Estimates for ideal, clean interfaces

Within ML-r²SCAN+rVV10, KErS2(0001) with a ruthenium aluminide (100) overlayer (remark: this method failed a lab check: work of separation) is found to have an ideal work of separation (W_sep) of 0.64 J m-2.